Machine-learning estimates, not calculations

formula & method & remark & work of separation [J/m²] \\
\hline
Ir(100) [Fm-3m] deposited on MnAl(201) [P4/mmm] & ML-estimated r2SCAN+rVV10 & - & 5.37 \\
V(110) [Im-3m] deposited on KAgO(110) [I4/mmm] & ML-estimated r2SCAN+rVV10 & this method failed a lab check: work of separation & 3.35 \\
Im-3m W(100) on R-3m RbNdS2(10-11) & ML-estimated r2SCAN+rVV10 & this method failed a lab check: work of separation & 1.11 \\
P63/mmc Ti(0001) on P63/mcm Y5Ge3(0001) & ML-estimated r2SCAN+rVV10 & - & 2.89 \\